interface between Sc3RuC4 and gallium arsenide (110) by ML-r²SCAN -> interfacial energy σ -0.18 J m⁻²
trigonal Cl6 K1 Np1 Sn1 (P-31c, no. 163) by ML-r2SCAN+U -> formation energy per atom -1.97 eV per atom
V(110) on Ga2O3(11−20) (corundum structure) by ML-r2SCAN+rVV10 with HSE06 band edges -> n-type SBH 0.20 eV
V-terminated vanadium diboride (0001) with an iron (110) overlayer by ML-r2SCAN+rVV10 (remark: this method failed a lab check) -> ideal work of separation (W_sep) 5.34 J m⁻²
cubic ordered Ga0.125Al0.875Sb (100) surface (F-43m, no. 216) by ML-r2SCAN+rVV10 -> VBM depth below vacuum 5.00 eV
H9AuS (Cmmm), (100) surface by ML-r²SCAN -> surface formation energy 0.07 J m⁻²
hexagonal La (P6_3/mmc, no. 194), dilute Si dopant by ML-r²SCAN -> solution enthalpy referenced to the pure solute element -1.04 eV
β-(Al0.625Ga0.375)2O3/β-(Al0.375Ga0.625)2O3 heterostructure grown on β-Al0.25Ga1.75O3(010) by an ML model of a dielectric-dependent hybrid + SOC (remark: this method failed a lab check) -> valence band offset ΔEv (positive if lower in β-Al0.75Ga1.25O3) -0.09 eV
trigonal As2 Ca1 O6 (P-31m, no. 162) by ML-r2SCAN+rVV10, averaged at 300 K -> average effective mass of holes 5.7 m_e
tetragonal Ag1 Ga2 P1 Se2 (I-4m2, no. 119), C on the P site by ML-HSE06 (remark: further charges may be stable) -> (0/−) thermodynamic transition level above the valence band edge 0.05 eV
R-3m NaInS2(10-14) on Immm Rb2PtS2(013) by ML-r2SCAN+rVV10 (remark: this method failed a lab check) -> separation work 0.55 J m⁻²
In0.5Al0.1875Ga0.3125As/MgS0.5Se0.375Te0.125 heterostructure grown on GaSb(001) by ML-HSE06 + SOC (remark: this method failed a lab check) -> valence band offset ΔEv (positive if lower in MgS0.5Se0.375Te0.125) 1.34 eV
Mg(0001) on SrF2(111) (fluorite structure) by ML-r2SCAN+rVV10 (remark: this method failed a lab check) -> ideal work of separation (W_sep) 0.35 J m⁻²
orthorhombic Br5 Cd1 H1 K2 (Cmc2_1, no. 36) by ML-r2SCAN+rVV10 -> me* 0.42 m_e
R-3m MgAl2Se4(0001) on P-3m1 SrMg2Bi2(0001) by ML-r2SCAN+rVV10 with HSE06 band edges -> valence band offset ΔEv (positive if lower in SrMg2Bi2) -2.18 eV
trigonal Cs2 O6 Pd1 Te1 (P-3m1, no. 164) by ML-r²SCAN -> G 17.7 GPa
amorphous Ge28Te19Se53 by ML-r2SCAN with HSE06's shift (remark: a learned potential made the glass; this method failed a lab check) -> predicted band gap energy by the Tauc method 1.24 eV
gallium arsenide/GaAsSb (Sb fraction 0.5) heterostructure grown on InP(110) by ML-HSE06 + SOC (remark: this method failed a lab check) -> valence band offset ΔEv (positive if lower in GaAs0.5Sb0.5) -0.25 eV
monoclinic Ba1 O9 Se1 W2 (P2_1, no. 4), F on the O site by ML-HSE06 (remark: further charges may be stable) -> (+/0) thermodynamic transition level above the valence band edge 3.67 eV
bcc tungsten (100)/orthorhombic lead zirconate (100) by ML-r2SCAN+rVV10 (remark: this method failed a lab check) -> separation work 1.83 J m⁻²
orthorhombic ordered Sr0.5Ca0.5CO3 (Pmc2_1, no. 26), N on the O site, at the chemical potential limit most favorable to the defect by ML-r2SCAN with HSE06 band edges (remark: further charges may be stable) -> formation energy (EF = Eg/2) 2.00 eV
amorphous 54.1SiO2·10.5Al2O3·17.7GeO2·17.7ZnO by ML-r2SCAN+rVV10 (remark: a learned potential made the glass) -> mass density (ρ) 3.00 g/cm³
tetragonal Be1 Cu4 Ge3 Sr2 (P-4m2, no. 115) by ML-r²SCAN -> free-carrier plasma frequency 4.72 eV
tetragonal B3 Bi1 Li1 S7 Zn1 (P4/nnc, no. 126) by ML-r²SCAN -> high-frequency dielectric constant ε∞ (r2SCAN) 5.85
monoclinic Be1 La2 Sn2 (C2/m, no. 12) by ML-r²SCAN -> bulk modulus B0 59 GPa
amorphous Ge23Te21Se56 by ML-r2SCAN+rVV10 (remark: a learned potential made the glass) -> mass density (ρ) 4.52 g/cm³
tetragonal Au5 Ba3 Ru1 Sn1 Zn1 (I-4m2, no. 119) by ML-r2SCAN+rVV10 -> formation energy per atom -0.51 eV per atom
MgZnSe2 (P-4m2), (113) surface by ML-r2SCAN+rVV10 -> surface formation energy 0.67 J m⁻²
tetragonal Ir5 Sc4 Ta1 (P4/mmm, no. 123) by ML-r²SCAN -> formation energy per atom -0.98 eV per atom
FrAl2SbS2 (P-4m2) by ML-HSE06 -> predicted band-gap energy 1.71 eV
Cd5TeS4 (I-4m2), Cr on Cd's site, in the growth that favours it most by ML-r2SCAN+rVV10 with HSE06 band edges (remark: further charges may be stable) -> formation energy (EF = Eg/2) 0.92 eV
monoclinic Mn1 O6 Sn1 V1 (P2_1, no. 4) by ML-r2SCAN+U -> hole effective mass 2.90 m_e